Surrogate-model predictions

| Compound | Space group | Case | Functional | Result |
|---|---|---|---|---|
| litharge-type SnO | - | substitutional Hf on the Sn site paired with one As atom in place of a host Sn atom at nearest-neighbour distance | ML-estimated HSE06 | binding energy when E_F lies at the valence band's top 0.12 eV |
| zinc-blende ZnS | - | Lu on the Zn sublattice as a nearest neighbour of an interstitial Cu atom | ML-HSE06 | stabilization energy of the pair in Lu_Zn(+1) + Cu_i(+1) → Lu_Zn–Cu_i(+2) -0.17 eV |
| crystalline InGaZnO4, with Ga and Zn ordered in rows | - | nearest-neighbor pair of substitutional Sn on the Zn sublattice and Li substituting for Zn | ML-estimated HSE06 | charge-conserving binding energy for Li_Zn(-1) + Sn_Zn(+2) → Li_Zn–Sn_Zn(+1) 0.85 eV |
| monoclinic HfO2 | P21/c | complex of the B-on-Hf substitution and the La-on-Hf substitution at nearest-neighbour separation | surrogate HSE06 | binding energy for all-neutral constituents 1.98 eV |
| monoclinic ZrO2 | P21/c | complex of one Ba atom in place of a host Zr atom and the Na-on-Zr substitution at nearest-neighbour separation | surrogate HSE06 | fixed-charge binding energy for Ba_Zr(-2) + Na_Zr(-3) → Ba_Zr–Na_Zr(-5) -0.64 eV |
| wurtzite GaN | P63mc | Hf on Ga's site next to interstitial Be | ML-predicted HSE06 | stabilization energy of the pair in Hf_Ga(+1) + Be_i(+2) + 2 e⁻ → Hf_Ga–Be_i(+1) -0.18 eV |
| bixbyite In2O3 | Ia-3 | complex of substitutional molybdenum on the indium sublattice and an extra, interstitial carbon atom | ML-predicted HSE06 | neutral binding energy 1.54 eV |
| 3C-SiC | F-43m | substitutional Al on the Si site in the first coordination shell of Ge substituting for Si | ML-predicted HSE06 | reaction energy gain for Al_Si(-1) + Ge_Si(0) → Al_Si–Ge_Si(-1) -0.07 eV |
| germanium | - | complex of Zn on the Ge site and an extra, interstitial Mn atom | ML-HSE06 | complex binding energy for total charge 0 1.46 eV |
| bulk 2H-WSe2 | - | first-neighbour pair formed by substitutional C on the W site and Cl on the Se sublattice | estimated HSE06 | charge-neutral pair binding energy 1.62 eV |
| zinc-blende GaAs | F-43m | complex of As on the Ga sublattice and Na at an interstitial site at nearest-neighbour separation | ML-estimated HSE06 | binding energy with the Fermi level at the valence band's top -0.7 eV |
| Hf0.5Zr0.5O2 in hafnia's polar orthorhombic form, with Hf and Zr in alternate (001) planes | - | nearest-neighbour pair of one Zn atom in place of a host Hf atom and Al substituting for Hf | surrogate HSE06 | Fermi-level-dependent binding energy at mid-gap 0.03 eV |